These calculated values have been blurred a little, so none is exact

{"formula": "α-Al2O3", "case": "C_Al-C_O complex", "xc": "approximate HSE06", "remark": "the host may rearrange around C_Al–C_O(+4); a level of C_Al–C_O may be missing", "transition level above valence band (+4/+3) [eV]": 1.86}
{"formula": "β-Ga2O3", "sg": "C2/m", "case": "Mg at a site normally held by Ga as a nearest neighbour of In occupying one Ga site", "xc": "approximate HSE06", "+1/0 level relative to the VBM [eV]": 0.08}
{"formula": "4H-SiC", "case": "F substituting for C", "xc": "approximate HSE06", "+1/0 ionization level above the VBM [eV]": 3.16}
{"formula": "wurtzite AlN", "case": "boron on the aluminum site next to a Ca_Al substitution", "xc": "approximate HSE06", "position of the 0/-1 level above the VBM [eV]": 1.21}
{"formula": "C-type Y2O3", "case": "1NN complex of a single Y vacancy with the Zr_Y substitutional defect", "xc": "approximate HSE06", "remark": "at or just beyond a band edge in HSE06", "thermodynamic charge transition level (-2/-3) from the valence band [eV]": 5.06}
{"formula": "cubic Sc2O3", "sg": "Ia-3", "case": "single O vacancy paired with a single H interstitial at nearest-neighbour distance", "xc": "approximate HSE06", "remark": "at or just beyond a band edge in HSE06", "E(-1/-2) − E_VBM [eV]": 6.16}
{"formula": "rhombohedral LaAlO3", "sg": "R-3c", "case": "nitrogen atom occupying an oxygen site beside magnesium substituting for aluminum", "xc": "approximate HSE06", "remark": "Mg_Al–N_O(+1) has rearranged away from the named sites; the host may rearrange around Mg_Al–N_O(+1)", "ε(+2/+1) referenced to the valence band edge [eV]": 1.65}
{"formula": "crystalline InGaZnO4, with Ga and Zn ordered in rows", "case": "vacancy of In next to a vacancy of O", "xc": "approximate HSE06", "remark": "the host may rearrange around v_In–v_O(+2); a lower state of v_In–v_O(+2) may be missing", "position of the +2/0 level above the VBM [eV]": 0.67}